# Learned estimates of DFT results for materials that may not exist (not calculations)

With ML-r2SCAN, we obtain for CuPt (Cmcm, #63) a vibrational free energy F_vib at T = 298 K of -34 meV atom⁻¹. With ML-r2SCAN, we obtain for NiRuF6 (P-31c, #163) a vibrational free energy F_vib at T = 298 K of 26 meV atom⁻¹.